Estimated by a model fitted to DFT

| Compound | Method | Remark | Result |
|---|---|---|---|
| I4/mcm diiron boride (211) on a Pm3̄n V₃Ge(100) substrate | ML-r2SCAN+rVV10 | - | interface separation energy 4.11 J m⁻² |
| Pm3̄m Sc₃InN(100) on a P3̄m1 titanium diselenide (0001) substrate | ML-r2SCAN+rVV10 | - | interface separation energy 1.87 J m⁻² |
| Pnma distrontium germanide (001) on a P6₃/mmc SrCuAs(112̄0) substrate | ML-r2SCAN+rVV10 | - | interface separation energy 0.97 J m⁻² |
| R3̄c Al₆Ge₅(101̄1) on a Pnnm iron diphosphide (001) substrate | ML-r2SCAN+rVV10 | - | interface separation energy 2.33 J m⁻² |
| Fm3̄m nickel disilicide (111) on a P4₂/mnm nickel fluoride (110) substrate | ML-r2SCAN+rVV10 | this method failed a lab check: work of separation | interface separation energy 0.74 J m⁻² |
| niobium(110) deposited on tantalum nitride (112̄0) (ε-TaN type) | ML-r2SCAN+rVV10 | this method has passed no lab check, and failed one on pairs that react | work of interfacial separation per unit area 3.88 J m⁻² |
| Pm3̄m CuAu₃(110) on a P4₂/mnm tin dioxide (100) substrate | ML-r2SCAN+rVV10 | this method failed a lab check: work of separation | interface separation energy 1.31 J m⁻² |
| P6₃/mmc hafnium(101̄0) on a P6/mmm tantalum diboride (0001) substrate | ML-r2SCAN+rVV10 | - | interface separation energy 6.93 J m⁻² |
| Pmc2₁ AlInN₂(100) [wurtzite (11-20)] on a Fm3̄m potassium telluride (110) substrate | ML-r2SCAN+rVV10 | - | interface separation energy 0.63 J m⁻² |
| I4/mcm ditantalum silicide (101) on a P3̄m1 AgScSe₂(101̄2) substrate | ML-r2SCAN+rVV10 | this method failed a lab check: work of separation | interface separation energy 2.04 J m⁻² |
| Pbam Ru₅Si₃(110) on an I4/mmm indium(110) substrate | ML-r2SCAN+rVV10 | - | interface separation energy 2.79 J m⁻² |
| strontium(001) deposited on tungsten carbide-structured molybdenum monocarbide (101̄0) | ML-r2SCAN+rVV10 | this method has passed no lab check, and failed one on pairs that react | work of interfacial separation per unit area 2.24 J m⁻² |
| I4̄2m copper cadmium germanium selenide (103) on an Imma magnesium heptaboride (001) substrate | ML-r2SCAN+rVV10 | - | interface separation energy 1.85 J m⁻² |
| P6/mmm aluminum diboride (101̄2) on a R3̄m LaCuO₂(011̄2) substrate | ML-r2SCAN+rVV10 | this method failed a lab check: work of separation | interface separation energy 1.74 J m⁻² |
| P4₁32 Mo₃Al₂C(100) on a P4/nmm TaMoN(001) substrate | ML-r2SCAN+rVV10 | - | interface separation energy 2.84 J m⁻² |
| Pnma molybdenum digermanide (001) on an I4₁/amd tin(100) substrate | ML-r2SCAN+rVV10 | - | interface separation energy 2.19 J m⁻² |
| Pm3̄m ScRh₃(110) on a P6₃/mmc titanium(101̄1) substrate | ML-r2SCAN+rVV10 | - | interface separation energy 5.72 J m⁻² |
| Fm3̄m copper(100) on a Pbca zinc monoantimonide (010) substrate | ML-r2SCAN+rVV10 | this method failed a lab check: work of separation | interface separation energy 1.78 J m⁻² |
| Im3̄m tungsten(110) on a Pm3̄n V₃Sb(110) substrate | ML-r2SCAN+rVV10 | - | interface separation energy 6.07 J m⁻² |
| R3̄m HgIn(101̄4) on a Cmcm Fe₃Al₂Si₄(001) substrate | ML-r2SCAN+rVV10 | - | interface separation energy 2.18 J m⁻² |
| Fm-3m LaH2(110) on R-3m LiPb(11-20) | ML-r2SCAN+rVV10 | - | interface separation energy 1.03 J m⁻² |
| Im3̄m tantalum(100) on a P4₂/nmc hafnium oxide (001) substrate | ML-r2SCAN+rVV10 | this method failed a lab check: work of separation | interface separation energy 2.38 J m⁻² |
| P4/mmm platinum manganese (110) on an Ibam Ba₂ZnBi₂(110) substrate | ML-r2SCAN+rVV10 | this method failed a lab check: work of separation | interface separation energy 1.4 J m⁻² |
| Cu₃Au(111) deposited on molybdenum disilicide-structured tungsten disilicide (110) | ML-r2SCAN+rVV10 | this method has passed no lab check, and failed one on pairs that react | work of interfacial separation per unit area 3.16 J m⁻² |
| P3̄m1 discandium carbide (011̄1) on a Pm3̄m cesium bromide (110) substrate | ML-r2SCAN+rVV10 | this method failed a lab check: work of separation | interface separation energy 0.7 J m⁻² |
| I4/m Nb₄N₅(001) on a Fm3̄m Co₂MnSn(100) substrate | ML-r2SCAN+rVV10 | - | interface separation energy 3.59 J m⁻² |
| Pm-3m TiIr3(111) on P63/mmc Ta3AlC2(0001) | ML-r2SCAN+rVV10 | - | interface separation energy 5.94 J m⁻² |
| Cmcm indium vanadate (010) on an I4̄2d silica(110) substrate | ML-r2SCAN+rVV10 | - | interface separation energy 2.01 J m⁻² |
| Fm3̄m lanthanum monotelluride (100) on a Cmcm scandium monosilicide (010) substrate | ML-r2SCAN+rVV10 | - | interface separation energy 0.93 J m⁻² |
| I4̄2d zinc tin arsenide (101) on a F4̄3m gallium antimonide (110) substrate | ML-r2SCAN+rVV10 | - | interface separation energy 0.77 J m⁻² |
| P4̄3m copper niobium selenide (110) on a Fm3̄m silver chloride (100) substrate | ML-r2SCAN+rVV10 | - | interface separation energy 0.59 J m⁻² |
| P3̄m1 Ni₂In₃(0001) on a R3̄m Sb₂Te₂Se(0001) substrate | ML-r2SCAN+rVV10 | this method failed a lab check: work of separation | interface separation energy 0.6 J m⁻² |